A fitted model's guesses

[ML-r2SCAN] ZnV₂Te₂O₁₀ (P1̄): hole mass = 2.05 m_e
[ML-HSE06+SOC] indium arsenide/GaAsP (56.25% P) grown on InAs(001) (remark: this method failed a lab check): electron barrier from the first layer into the second = 0.40 eV
[ML-r2SCAN] Tl₇Sc₉O₂₄ (C2/m): hole mass = 3.16 m_e
[ML-r2SCAN+rVV10 on a learned potential's paths] SrO (P4/nmm), migration of the O vacancy, ion charge: -2, path: the easiest: migration barrier = 0.98 eV
[ML-r2SCAN] Sr₃Al₂PtSi (Imm2): plasma frequency = 2.80 eV
[ML-r2SCAN] Y₂Pd₅Ge₄ (P3̄m1): phonon-limited resistivity at 300 K = 43.8 μΩ cm
[ML-r2SCAN] ScZr2Al2 (P4/mbm): plasma frequency = 3.05 eV
[ML-r2SCAN with hybrid band edges] amorphous Al0.5Tb0.5O1.09N0.27 on GaN (remark: a learned potential made the glass; this method failed a lab check; 4f levels left out): electron barrier = 1.55 eV
[ML-r2SCAN] SrBeGeO₄ (P31c), (101̄0) slab: ionization energy = 5.39 eV
[ML-r2SCAN+rVV10] a-Ni₂₅B₄₈H₂₇ (at.%, density 2.353 g/cm³) (remark: a learned potential made the glass): formation energy = 0.15 eV/atom
[ML-r2SCAN+rVV10] KSiAsS₅ (Pbam), at 300 K: isotopically pure lattice thermal conductivity = 0.53 W/(m K)
[ML-r2SCAN+U] HgCrV₂O₇ (P2/c), at 300 K: isotopically pure lattice thermal conductivity = 2.48 W/(m K)
[ML-r2SCAN] Ni₁₂GaAs₃ (P4/mmm): shear modulus = 82 GPa
[an ML model of a dielectric-dependent hybrid+SOC] β-Al₁.₂₅In₀.₂₅Ga₀.₅O₃/β-(Al₀.₆₂₅Ga₀.₃₇₅)₂O₃ grown on β-Al₀.₅Ga₁.₅O₃(010) (remark: this method failed a lab check): electron barrier from the first layer into the second = 0.60 eV
[ML-r2SCAN+rVV10] a-(In₂O₃)₀.₄₇(Al₂O₃)₀.₃₉(Y₂O₃)₀.₁₄ (remark: a learned potential made the glass): density = 5.33 g/cm³
[ML-r2SCAN+rVV10] rhenium(0001) on top of O-terminated PdCoO₂(0001) (delafossite structure) (remark: this method failed a lab check): work of separation = 3.85 J/m²